Surrogate-model predictions

hexagonal BaAg5 (10-10)/orthorhombic PbO (100) stack / ML-r²SCAN+rVV10 (remark: this method failed a lab check: work of separation) / work of separation: 0.56 J/m²
cubic BaMoO3 (100)/InSe (0001) (P6_3/mmc) stack / ML-r²SCAN+rVV10 (remark: this method failed a lab check: work of separation) / work of separation: 0.76 J/m²
Ca (001)/zircon-structured YVO4 (100) interface / ML-r²SCAN+rVV10 (remark: this method failed a lab check: a work of adhesion's change between two substrates) / work of separation: 1.52 J/m²
perovskite Ti3AlC (111)/tetragonal NbAs (001) stack / ML-r²SCAN+rVV10 / work of separation: 4.63 J/m²
FeB-type ZrGe (010)/tetragonal InBi (102) stack / ML-r²SCAN+rVV10 / work of separation: 1.31 J/m²
CrB-type NiB (110)/cubic LaPd3 (111) stack / ML-r²SCAN+rVV10 / work of separation: 2.82 J/m²
hexagonal Tc (0001)/trigonal SrSb2O6 (11-20) stack / ML-r²SCAN+rVV10 (remark: this method failed a lab check: work of separation) / work of separation: 2.81 J/m²
hexagonal Sr (10-10)/β-K2SO4 (001) stack / ML-r²SCAN+rVV10 (remark: this method failed a lab check: work of separation) / work of separation: 0.47 J/m²
columbite CaNb2O6 (100)/rhombohedral NaNO3 (11-20) stack / ML-r²SCAN+rVV10 / work of separation: 0.53 J/m²
orthorhombic Ru5Si3 (010)/cubic SrF2 (111) stack / ML-r²SCAN+rVV10 (remark: this method failed a lab check: work of separation) / work of separation: 0.58 J/m²
tetragonal La2O2Te (101)/orthorhombic La4O4Se3 (100) stack / ML-r²SCAN+rVV10 / work of separation: 0.93 J/m²
P63/mmc C(0001) on P63/mmc Sr(0001) / ML-r²SCAN+rVV10 / work of separation: 1.06 J/m²
cubic Fe4N (110)/monoclinic BiO2 (100) stack / ML-r²SCAN+rVV10 (remark: this method failed a lab check: work of separation) / work of separation: 2.77 J/m²
bcc Nb (110)/pyrite-type PdSb2 (110) stack / ML-r²SCAN+rVV10 / work of separation: 3.22 J/m²
Ce (001)/thortveitite-structured Y2Si2O7 (110) interface / ML-r²SCAN+rVV10 (remark: this method failed a lab check: a work of adhesion's change between two substrates) / work of separation: 1.28 J/m²
rock-salt TbTe (100)/CsCl-type TmTl (111) stack / ML-r²SCAN+rVV10 / work of separation: 1.27 J/m²